| compound | space group | case | method | remark | result |
|---|---|---|---|---|---|
| NiZrO3 | Pnma, No. 62 | paired Ni-on-Zr and Zr-on-Ni antisites, charge: 0 | ML-r2SCAN | - | defect formation energy E_form of a closely spaced antisite pair 1.83 eV |
| GdTi(BS3)2 | P-1, No. 2 | - | ML-r2SCAN+U | - | bulk modulus 58 GPa |
| CuZn2GaSe4 | I-42m, No. 121 | Al substitutional on Zn (Al_Zn) | ML-r2SCAN with HSE06 band edges | further charges may be stable | E(1+/0) - E_VBM 1.79 eV |
| Cs2InAlTe4 | I-4, No. 82 | (110) face | ML-RPBE | - | DFT (RPBE) adsorption energy for H* 0.55 eV |